Estimated by a model fitted to DFT

Compound & Symmetry & System & Functional & Migration barrier [eV] \\
\hline
La2O3 & P-3m1, trigonal & vacancy-mediated rhenium diffusion on the lanthanum sublattice, hexagonal, net charge -4 & estimated DFT-r2SCAN & 1.94 \\
Ge & Fd-3m, cubic & molybdenum interstitial migration, diamond-cubic, doubly positive & estimated DFT-r2SCAN & 1.17 \\
CdTe & F-43m, cubic & chromium interstitial migration, zinc-blende, doubly positive & ML-predicted DFT-r2SCAN & 0.55 \\
O3Y2 & Ia-3, cubic & phosphorus interstitial migration, bixbyite, singly positive & ML-DFT-r2SCAN & 1.51 \\
CSi & P6_3mc, hexagonal & scandium interstitial migration, 4H, triply positive & estimated DFT-HSE06 & 2.5 \\
SZn & F-43m, cubic & germanium interstitial migration, zinc-blende, doubly positive & ML-DFT-r2SCAN & 0.92 \\
FOY & R-3m, rhombohedral & cadmium interstitial migration, rhombohedral, net charge 0 & estimated DFT-r2SCAN & 1.26 \\
O3Sc2 & Ia-3, cubic & vacancy-mediated selenium diffusion on the oxygen sublattice, bixbyite, net charge 0 & surrogate DFT-r2SCAN & 3 \\
Ga2O3 & C2/m, monoclinic & chromium interstitial migration, β-phase, net charge +4 & surrogate DFT-HSE06 & 1.35 \\
TiO2 & P42/mnm & W migration by the interstitial mechanism, rutile, charge +2 & surrogate DFT-r2SCAN & 1.82 \\
Cu & Fm-3m, cubic & vacancy-mediated nitrogen diffusion on the copper sublattice, fcc & surrogate DFT-r2SCAN & 1.05 \\
O2Zr & P4_2/nmc, tetragonal & platinum interstitial migration, tetragonal, doubly positive & estimated DFT-r2SCAN & 2.32 \\
Ir & Fm-3m, cubic & vacancy-mediated bromine diffusion on the iridium sublattice, fcc & estimated DFT-r2SCAN & 2.02 \\
OZn & P6_3mc, hexagonal & vacancy-mediated lanthanum diffusion on the zinc sublattice, wurtzite, singly negative & surrogate DFT-HSE06 & 1.62 \\
N2OSi2 & Cmc2_1, orthorhombic & vacancy-mediated sulfur diffusion on the nitrogen sublattice, orthorhombic, net charge +4 & surrogate DFT-r2SCAN & 3.42 \\
AsB & F-43m, cubic & platinum interstitial migration, zinc-blende, doubly positive & ML-DFT-HSE06 & 1.79 \\
ZnTe & F-43m & Mn migration by the interstitial mechanism, zinc-blende, charge +3 & ML-DFT-r2SCAN & 0.84 \\
BeO & P6_3mc, hexagonal & palladium interstitial migration, wurtzite, doubly positive & surrogate DFT-r2SCAN & 1.53 \\
SeZn & F-43m, cubic & vacancy-mediated tin diffusion on the zinc sublattice, zinc-blende, net charge 0 & estimated DFT-r2SCAN & 1.64 \\
CTa & Fm-3m, cubic & vacancy-mediated phosphorus diffusion on the carbon sublattice, rock-salt & ML-estimated DFT-r2SCAN & 3.64 \\
AlLaO3 & R-3c, rhombohedral & vanadium interstitial migration, rhombohedral, triply positive & ML-estimated DFT-r2SCAN & 1.67 \\
Nb & Im-3m, cubic & vacancy-mediated yttrium diffusion on the niobium sublattice, bcc & ML-predicted DFT-r2SCAN & 1.18 \\
In2O3 & Ia-3 & He migration by the interstitial mechanism, bixbyite, charge +2 & ML-DFT-r2SCAN & 1.35 \\
CTi & Fm-3m, cubic & vacancy-mediated strontium diffusion on the titanium sublattice, rock-salt & surrogate DFT-r2SCAN & 4.7 \\
O2Sn & P4_2/mnm, tetragonal & vacancy-mediated rhenium diffusion on the tin sublattice, rutile, singly negative & ML-estimated DFT-HSE06 & 3.94 \\
HfO4Si & I4_1/amd, tetragonal & vacancy-mediated sulfur diffusion on the oxygen sublattice, zircon-type, doubly negative & ML-predicted DFT-r2SCAN & 4.38 \\
YF3 & Pnma & Nb migration by the interstitial mechanism, orthorhombic, charge +2 & surrogate DFT-r2SCAN & 1.67 \\
WSe2 & P63/mmc & Ti migration by the interstitial mechanism, bulk 2H, charge +1 & ML-predicted DFT-r2SCAN & 1.56 \\
NiSi2 & Fm-3m & Cd migration by the vacancy mechanism, fluorite-type, on Si's site, paired with a vacancy of Si & ML-DFT-r2SCAN & 1.86 \\
BN & P6_3/mmc, hexagonal & palladium interstitial migration, hexagonal, singly positive & surrogate DFT-HSE06 & 0.17 \\
InGaAs2 & P-4m2 & Be migration by the interstitial mechanism, ordered zinc-blende, charge 0 & ML-predicted DFT-HSE06 & 0.87 \\
NiSi & Pnma, orthorhombic & vacancy-mediated arsenic diffusion on the nickel sublattice, orthorhombic & ML-estimated DFT-r2SCAN & 2.28 \\